Estimated by a model fitted to DFT

[ML-predicted r²SCAN+rVV10] P-6m2 TaN(10-10) on Pnnm FeSe2(001) (remark: this method failed a lab check: work of separation): work of separation = 0.6 J/m²
[ML-predicted r²SCAN+rVV10] tetragonal CsAgO(100) grown on cubic MgRh2O4(111): work of separation = 1.2 J/m²
[ML-predicted r²SCAN+rVV10] F-43m GaP(111)A on R-3m CdCl2(0001): work of separation = 0.4 J/m²
[ML-predicted r²SCAN+rVV10] monoclinic Pt3Si(10-1) grown on cubic lead telluride (110) (remark: this method failed a lab check: work of separation): work of separation = 1.3 J/m²